Estimated by a model fitted to DFT

compound, method, remark, interfacial work of separation [J/m^2]
PbFCl-type BaHCl(001) with a fcc Co(100) overlayer, ML-estimated r2SCAN+rVV10, this method failed a lab check: work of separation, 0.4
rutile RuO₂(110) with an orthorhombic CrB(111) overlayer, ML-estimated r2SCAN+rVV10, -, 2.8
tetragonal ZnGeP₂(110) with a rhombohedral RbTmO₂(101̄4) overlayer, ML-estimated r2SCAN+rVV10, -, 0.8
cubic AlAs(110) with a cubic RbCl(110) overlayer, ML-estimated r2SCAN+rVV10, -, 0.3
Pm-3m Pd3Sn(110) on Cmcm Fe3Al2Si4(021), ML-estimated r2SCAN+rVV10, -, 3.7
cubic CsPbBr₃(100) with a tetragonal LaCuOSe(102) overlayer, ML-estimated r2SCAN+rVV10, -, 0.7
P63/mmc SrAgP(10-12) on Pbcn CaB2O4(001), ML-estimated r2SCAN+rVV10, -, 0.8
Zn(0001)/valentinite-structured Sb₂O₃(100), ML-estimated r2SCAN+rVV10, this method failed a lab check: a work of adhesion's change between two substrates, 0.2
Hf(0001)/rock salt-structured VN(001), ML-estimated r2SCAN+rVV10, "this method has passed no lab check, and failed one on pairs that react", 3.8
rhombohedral MgAl₂Se₄(0001) with a monoclinic PbTi₃O₇(001) overlayer, ML-estimated r2SCAN+rVV10, -, 0.4
Fd-3m LaRh2(100) on Fm-3m Ag(111), ML-estimated r2SCAN+rVV10, -, 2.3
cubic ScAs(100) with a cubic YPt₃(100) overlayer, ML-estimated r2SCAN+rVV10, -, 2.7
Fdd2 Y3Ge5(010) on R-3m Bi4Se3(0001), ML-estimated r2SCAN+rVV10, -, 0.7
Fm-3m CoSi2(110) on P-4m2 CdZnTe2(100) [zincblende (110)], ML-estimated r2SCAN+rVV10, this method failed a lab check: work of separation, 1
tetragonal HfO₂(101) with a cubic Xe(110) overlayer, ML-estimated r2SCAN+rVV10, -, 0.2
trigonal MgBr₂(0001) with a cubic VH₂(111) overlayer, ML-estimated r2SCAN+rVV10, this method failed a lab check: work of separation, 0.2
tetragonal RbAlF₄(111) with a CsCl-type YbIn(100) overlayer, ML-estimated r2SCAN+rVV10, this method failed a lab check: work of separation, 0.8
hexagonal perovskite Ba₅Ta₄O₁₅(0001) with a cuprite Cu₂O(111) overlayer, ML-estimated r2SCAN+rVV10, -, 0.7
Fd-3m ZrW2(100) on Im-3m Na(100), ML-estimated r2SCAN+rVV10, -, 1.6
monoclinic AlNbO₄(110) with an α-Pa(101) overlayer, ML-estimated r2SCAN+rVV10, this method failed a lab check: work of separation, 2.7
cubic CaS(100) with a cubic YZn(100) overlayer, ML-estimated r2SCAN+rVV10, this method failed a lab check: work of separation, 0.9
orthorhombic BaPdS₂(110) with a TiSi₂(001) [Cmcm] overlayer, ML-estimated r2SCAN+rVV10, this method failed a lab check: work of separation, 0.7
F-43m HoAuSn(110) on Fm-3m K2S(111), ML-estimated r2SCAN+rVV10, -, 0.5
hexagonal Ti₂InN(0001) with a hexagonal Pt₂B(101̄0) overlayer, ML-estimated r2SCAN+rVV10, -, 5.5